# A fitted model's guesses for known or invented materials

Crystal; Functional; Remark; Energy of formation [eV per atom]
amorphous Ni54Hf19Nb27; ML-r²SCAN; a learned potential made the glass; -0.18
glassy Si0.93Ca0.07O1.93; ML-r2SCAN+rVV10; a learned potential made the glass; -3.00
amorphous Zn50W21Ge19S10 oxide; ML-r2SCAN+rVV10; a learned potential made the glass; -1.90
glassy hafnium silicon lutetium oxynitride (Si/(Hf+Si+Lu) = 0.14, Lu/(Hf+Si+Lu) = 0.09, N/(N+O) = 0.11); ML-r2SCAN+rVV10; a learned potential made the glass; -3.39
glassy S0.33Ag0.29Te0.22Ge0.16; ML-r2SCAN+rVV10; a learned potential made the glass; -0.10
glassy Si0.42B0.34Al0.24O1.71; ML-r2SCAN+rVV10; a learned potential made the glass; -2.85
glassy Ti0.8Hf0.2Ox; ML-r2SCAN+rVV10; a learned potential made the glass; -3.39
glassy Ta0.51Ge0.49O2.25; ML-r2SCAN+rVV10; a learned potential made the glass; -2.43
glassy Fe0.46B0.4Ca0.1Mo0.04; ML-r²SCAN; a learned potential made the glass; 0.00
glassy Ti0.75Zr0.21Ba0.04O1.96; ML-r2SCAN+rVV10; a learned potential made the glass; -3.41
amorphous Fe74B13Ta13; ML-r²SCAN; a learned potential made the glass; 0.08
amorphous Ti39Te36Ge25 oxide; ML-r2SCAN+rVV10; a learned potential made the glass; -2.10